Machine-learning estimates, not calculations

ML-HSE gives Sn on Ga's site next to Ti on Ga's site in zinc-blende GaSb (space group F-43m) a binding energy (Sn_Ga^• + Ti_Ga^• -> (Sn_Ga-Ti_Ga)^••, positive = bound) of -0.2 eV.

ML-estimated r²SCAN predicts that migration of the Bi interstitial in bixbyite diindium trioxide (charge state +3) has a migration barrier of 1.64 eV.

ML-estimated HSE gives the Ba-Ca pair (BaY–CaY) in bixbyite yttrium sesquioxide a binding energy (Ba_Y^• + Ca_Y^× -> (Ba_Y-Ca_Y)^•, positive = bound) of 0.8 eV.

estimated HSE predicts that migration of the Si interstitial in diamond-cubic carbon (charge state -2) has a migration barrier of 4.6 eV.

ML-HSE gives the Cl-F pair (Cl_As–F_i) in zinc-blende gallium monoarsenide (space group F-43m, #216) a binding energy (Fermi level in the middle of the gap, positive = bound) of 1.15 eV.

surrogate HSE predicts that the F-Fe pair (FO–FeAl) in alpha-aluminum(III) oxide has a binding energy (F_O^• + Fe_Al^•• -> (F_O-Fe_Al)^•••, positive = bound) of -0.89 eV.

ML-estimated r²SCAN gives Hf migration by the interstitial mechanism in Ge (space group Fd-3m) (diamond-cubic, charge +2) a migration barrier of 1.53 eV.

ML-r²SCAN predicts that Fe migration by the interstitial mechanism in ZnTe (space group F-43m) (zinc-blende, charge 0) has a migration barrier of 0.48 eV.

ML-predicted HSE gives the Lu-H pair (Lu_Zn–H_i) in wurtzite zinc monoxide (space group P6_3mc, #186) a binding energy (Fermi level at the conduction band minimum, positive = bound) of -0.27 eV.

estimated HSE predicts that the Al-Fe pair (Al_Hf–Fe_i) in baddeleyite-type hafnium(IV) oxide (remark: shallow levels aren't counted) has an ε(3+/2+) − Ev of 0.9 eV.

surrogate HSE predicts that C on O's site next to interstitial N in monoclinic ZrO2 (space group P21/c) has a binding energy (C_O^•••• + N_i^• -> (C_O-N_i)^•••••, positive = bound) of 2.85 eV.

surrogate HSE gives the F-vacancy pair (FN–VN) in wurtzite gallium mononitride (space group P6_3mc, #186) a binding energy (Fermi level at the conduction band minimum, positive = bound) of 0.88 eV.